Learned estimates of DFT results for materials that may not exist (not simulated directly)

Crystal; Space group; System; Method; Impurity solution energy relative to its pure element [eV]
Ag; P63/mmc; dilute-limit Al incorporation; ML-r2SCAN meta-GGA; -0.16
Sb; R-3m; dilute-limit Al incorporation; ML-r2SCAN+rVV10; 0.34
bcc Ni; -; dilute-limit Sc incorporation; ML-r2SCAN meta-GGA; -0.88
Al; P63/mmc; dilute-limit O incorporation; ML-r2SCAN meta-GGA; -2.02
Pt; Fm-3m; dilute Al solute; ML-r2SCAN meta-GGA; -2.96
Fe; P63/mmc; dilute Mo solute; ML-r2SCAN meta-GGA; 0.32
Bi; R-3m; dilute Ag solute; ML-r2SCAN+rVV10; 1.09